Surrogate-model predictions

the tetragonal SrNb<sub>4</sub>O<sub>6</sub>(001)/cubic actinium dihydride (111) interface was studied in ML-predicted r2SCAN+rVV10, where its interface separation energy equals 1.28 J m-2. the orthorhombic Ti<sub>6</sub>Ge<sub>5</sub>(011)/tetragonal zirconium trialuminide (101) interface was studied in ML-predicted r2SCAN+rVV10, where its interface separation energy equals 2.96 J m-2. Within ML-predicted r2SCAN+rVV10, Fd-3m ZnAl2O4(111) on Cm ScAl3N4(010) [wurtzite (11-20)] is found to have an interface separation energy of 2.69 J m-2. Within ML-predicted r2SCAN+rVV10, the hexagonal hafnium(0001)/tetragonal tin monoxide (001) interface (remark: this method failed a lab check: work of separation) is found to have an interface separation energy of 1.56 J m-2. Within ML-predicted r2SCAN+rVV10, the cubic iron rhodium (110)/C15 ScNi<sub>2</sub>(110) interface is found to have an interface separation energy of 4.05 J m-2. P4/mmm FePt(100) on P4/mbm RbAlF4(001) was studied in ML-predicted r2SCAN+rVV10 (remark: this method failed a lab check: work of separation), where its interface separation energy equals 0.12 J m-2. the cubic ZrMo<sub>2</sub>(111)/trigonal titanium diselenide (0001) interface was studied in ML-predicted r2SCAN+rVV10, where its interface separation energy equals 2.4 J m-2. rhodium(111) in contact with S-terminated Ti<sub>2</sub>SC(0001) was studied in ML-predicted r2SCAN+rVV10 (remark: this method has passed no lab check, and failed one on pairs that react), where its work of interfacial separation per unit area equals 2.32 J m-2.